Estimated by a model fitted to DFT

## Pnma SrNbO3(100) on Pnma LaLuO3(001)
ML-r2SCAN+rVV10 results
remark: this method failed a lab check: work of separation
work of separation: 2.85 J/m²

## PrMg₂(110) on an Ag(111) substrate
ML-r2SCAN+rVV10 results
work of separation: 2.03 J/m²

## Cmcm ZrSi(001) on P-3m1 CaZn2As2(0001)
ML-r2SCAN+rVV10 results
remark: this method failed a lab check: work of separation
work of separation: 1.7 J/m²

## Ba₂CaWO₆(101) on a CuGaS₂(101) substrate
ML-r2SCAN+rVV10 results
work of separation: 0.89 J/m²

## LaRhO₃(100) on a BaO(100) substrate
ML-r2SCAN+rVV10 results
work of separation: 0.82 J/m²

## Nb₂GaC(0001) on an IrSi(101) substrate
ML-r2SCAN+rVV10 results
work of separation: 4.72 J/m²

## HfGe₂(010) on a TiTe₂(0001) substrate
ML-r2SCAN+rVV10 results
work of separation: 1.13 J/m²

## CaTi₂O₄(001) on a NaI(100) substrate
ML-r2SCAN+rVV10 results
remark: this method failed a lab check: work of separation
work of separation: 0.53 J/m²

## P63/mmc Co(10-10) on Cmcm BaPd(010)
ML-r2SCAN+rVV10 results
work of separation: 1.66 J/m²

## RbO(011) on a CdP₂(100) substrate
ML-r2SCAN+rVV10 results
work of separation: 0.36 J/m²

## Ccce AuSn4(010) on P4/mmm TaRu(110)
ML-r2SCAN+rVV10 results
work of separation: 2.71 J/m²

## Zr₃Te(101) on a NbBO₄(100) substrate
ML-r2SCAN+rVV10 results
remark: this method failed a lab check: work of separation
work of separation: 2.01 J/m²

## HfH₂(101) on a 4H SiC(112̄0) substrate
ML-r2SCAN+rVV10 results
remark: this method failed a lab check: work of separation
work of separation: 2.49 J/m²

## MgAl₂O₄(110) on an ilmenite-type CaSnO₃(101̄4) substrate
ML-r2SCAN+rVV10 results
work of separation: 1.85 J/m²

## Ga(100) on an InF₃(0001) substrate
ML-r2SCAN+rVV10 results
remark: this method failed a lab check: work of separation
work of separation: 0.64 J/m²

## ZnTe(100) on a c-BN(110) substrate
ML-r2SCAN+rVV10 results
work of separation: 0.35 J/m²